Within ML-r²SCAN, Sr2AlSbO6 [I4/m, no. 87] is found to have an orientation-averaged linear expansion coefficient α(300 K) of 9 ppm/K.
Ni3GaSb [P-6m2] was studied in ML-r2SCAN+rVV10, where its orientation-averaged linear expansion coefficient α(300 K) equals 12 ppm/K.
CaMn2Al3Si3 [Pm-3m, no. 221] was studied in ML-r²SCAN, where its orientation-averaged linear expansion coefficient α(300 K) equals 12 ppm/K.
ordered Ba0.75Ca0.25NiGe3 [Cmmm, no. 65] was studied in ML-r²SCAN, where its orientation-averaged linear expansion coefficient α(300 K) equals 15 ppm/K.
La3O3N [P6_3/m, no. 176] was studied in ML-r2SCAN, quasi-harmonic to first order, where its average linear CTE at 300 K (r2SCAN) equals 8 ppm/K.
AlTi2S [Cmmm, no. 65] was studied in ML-r²SCAN, where its orientation-averaged linear expansion coefficient α(300 K) equals 10 ppm/K.
RuBiAsO [P4/nmm, no. 129] was studied in ML-r2SCAN, quasi-harmonic to first order, where its average linear CTE at 300 K (r2SCAN) equals 10 ppm/K.
Within ML-r2SCAN, quasi-harmonic to first order, Y10Mg2ZrInSn2 [P4/mmm] is found to have an average linear CTE at 300 K (r2SCAN) of 11 ppm/K.
Within ML-r²SCAN, HfTaN3 [P6/mmm, no. 191] is found to have an orientation-averaged linear expansion coefficient α(300 K) of 5 ppm/K.
Within ML-r2SCAN+rVV10, quasi-harmonic to first order, Na4ZnP2 [I2_12_12_1, no. 24] is found to have an average linear CTE at 300 K (r2SCAN) of 28 ppm/K.
Within ML-r2SCAN, quasi-harmonic to first order, Co5O9 [P-1, no. 2] is found to have an average linear CTE at 300 K (r2SCAN) of 6 ppm/K.
ScAl2BO6 [Pnma] was studied in ML-r2SCAN, quasi-harmonic to first order, where its average linear CTE at 300 K (r2SCAN) equals 6 ppm/K.
Within ML-r2SCAN, quasi-harmonic to first order, strontium selenate [I4_1/a, no. 88] is found to have an average linear CTE at 300 K (r2SCAN) of 14 ppm/K.
CsRaAs [F-43m, no. 216] was studied in ML-r2SCAN+rVV10, where its orientation-averaged linear expansion coefficient α(300 K) equals 18 ppm/K.
Within ML-r2SCAN, quasi-harmonic to first order, NaBiTiO4 [P21/c] is found to have an average linear CTE at 300 K (r2SCAN) of 12 ppm/K.
Within ML-r2SCAN, quasi-harmonic to first order, NiGa2 [Immm, no. 71] is found to have an average linear CTE at 300 K (r2SCAN) of 15 ppm/K.
ZrONH [C2/m] was studied in ML-r2SCAN+rVV10, quasi-harmonic to first order, where its average linear CTE at 300 K (r2SCAN) equals 7 ppm/K.
CaSc2Ru [P4/mmm] was studied in ML-r2SCAN, quasi-harmonic to first order, where its average linear CTE at 300 K (r2SCAN) equals 12 ppm/K.
KNaP3 [Fmmm, no. 69] was studied in ML-r²SCAN, where its orientation-averaged linear expansion coefficient α(300 K) equals 30 ppm/K.
NiGe2O6 [P4_2/mnm, no. 136] was studied in ML-r2SCAN, quasi-harmonic to first order, where its average linear CTE at 300 K (r2SCAN) equals 5 ppm/K.
Within ML-r2SCAN, quasi-harmonic to first order, manganese monoselenide [F-43m, no. 216] is found to have an average linear CTE at 300 K (r2SCAN) of 3 ppm/K.
Within ML-r²SCAN, Zn2Ni2SnAu [P4/mbm] is found to have an orientation-averaged linear expansion coefficient α(300 K) of 17 ppm/K.
Within ML-r2SCAN, quasi-harmonic to first order, Ca2LaN2 [R-3m, no. 166] is found to have an average linear CTE at 300 K (r2SCAN) of 12 ppm/K.
Mo3Te4S2 [C2/m, no. 12] was studied in ML-r2SCAN+rVV10, quasi-harmonic to first order, where its average linear CTE at 300 K (r2SCAN) equals 10 ppm/K.